Within ML-r²SCAN+rVV10, GaGe$_2$SbTe$_3$S$_3$ (space group P$\bar{1}$, No. 2) is found to have a hole effective mass m$_h$* of 0.75 mₑ.
Co(0001) deposited on Sb$_2$O$_3$(100) was studied in ML-r²SCAN+rVV10 (remark: this method failed a lab check), where its work of separation equals 0.68 J/m^2.
The (02-1) surface of C9H6Br2Cl2N4O2 (space group P-1) (from the bulk band edges) was studied in ML-HSE06, where its ionization energy equals 6.59 eV.
Within ML-r²SCAN+rVV10, the (11$\bar{2}$0) facet of NaGeP (space group P6$_3$mc, No. 186) is found to have a surface energy of 0.87 J/m^2.
P substituting for Ge (P(Ge)) in Ag₂ZnGeS₄ (space group I-4) was studied in ML-HSE06 (remark: further charges may be stable), where its ε(0/-1) − E$_v$ equals 1.97 eV.
Be incorporated on the B sublattice (Be$_{\mathrm{B}}$) in boron phosphide (space group F$\bar{4}$3m, No. 216) was studied in an ML model of the study of a defect (r²SCAN, against HSE06's band edges) (remark: further charges may be stable), where its defect formation energy at mid-gap under the most favorable growth conditions equals 0.77 eV.
Bi2CoTiO6 (space group R3) (at 300 K) was studied in ML-r²SCAN+U, where its lattice thermal conductivity κ$_l$ in the absence of isotopic disorder equals 2.63 W/m·K.
Within ML-r²SCAN, the (110) facet of NiRh$_6$Pd (space group C2/m, No. 12) is found to have a work function of 4.72 eV.
Within ML-r²SCAN+rVV10, Ba$_2$CdS$_3$ (space group Pnma, No. 62) is found to have a modulus of elasticity in shear of 25.9 GPa.
amorphous Sb34Ge19Se47 was studied in ML-r²SCAN (remark: a learned potential made the glass), where its ε(0) equals 24.2.
The (100) facet of CrNi$_4$Rh (space group P$\bar{1}$, No. 2) was studied in ML-r²SCAN, where its surface energy equals 2.32 J/m^2.
Sr3Cr2BiI10Cl5 (space group C2/c) was studied in ML-HSE06, where its estimated E$_{gap}$ equals 2.13 eV.